Machine-learning estimates, not calculations

[surrogate r²SCAN+rVV10] Fe(110) on Ta2C(01−12) (anti-CdI2 structure) (remark: this method has passed no lab check, and failed one on pairs that react): work of separation = 4.23 J/m^2
[surrogate r²SCAN+rVV10] film of orthorhombic Nb2B3(010) on cubic BP(110) (remark: this method failed a lab check: work of separation): work of separation = 3.41 J/m^2
[surrogate r²SCAN+rVV10] P4/mmm MnAl(201) on Pnma Ni2Si(101): work of separation = 3.68 J/m^2
[surrogate r²SCAN+rVV10] film of cubic ScNiBi(110) on hexagonal BN(0001): work of separation = 0.36 J/m^2
[surrogate r²SCAN+rVV10] I4/mcm Mo2B(211) on P4/mmm CuAu(101): work of separation = 3.35 J/m^2
[surrogate r²SCAN+rVV10] film of orthorhombic Ir3Si4(100) on orthorhombic CuTe(001): work of separation = 0.84 J/m^2
[surrogate r²SCAN+rVV10] film of hexagonal Ru(10-10) on cubic ZrN(100): work of separation = 3.52 J/m^2
[surrogate r²SCAN+rVV10] Cmcm ZrSi2(021) on Pm-3n V3Sb(100): work of separation = 3.16 J/m^2
[surrogate r²SCAN+rVV10] film of tetragonal TiGa3(001) on cubic Mo3Si(100): work of separation = 3.9 J/m^2
[surrogate r²SCAN+rVV10] Pm-3m LaZn(110) on I-42d CuAlS2(101) (remark: this method failed a lab check: work of separation): work of separation = 1.63 J/m^2
[surrogate r²SCAN+rVV10] film of fcc Ag(100) on cubic Ca3SnO(110) (remark: this method failed a lab check: work of separation): work of separation = 1.2 J/m^2
[surrogate r²SCAN+rVV10] interface between Sc(0001) and lithium metasilicate-type Li2SiO3(100) (remark: this method failed a lab check: a work of adhesion's change between two substrates): work of separation = 1.12 J/m^2
[surrogate r²SCAN+rVV10] film of orthorhombic Hf3AlN(001) on tetragonal Ga2Te5(121) (remark: this method failed a lab check: work of separation): work of separation = 2.51 J/m^2
[surrogate r²SCAN+rVV10] I4/mcm Mo5Ge3(101) on R-3 CaSnO3(0001) (remark: this method failed a lab check: work of separation): work of separation = 1.17 J/m^2
[surrogate r²SCAN+rVV10] Im-3m Nb(100) on Pm-3n V3Sn(100): work of separation = 4.13 J/m^2
[surrogate r²SCAN+rVV10] film of orthorhombic NbB(001) on L12 Ni3Si(111): work of separation = 4.39 J/m^2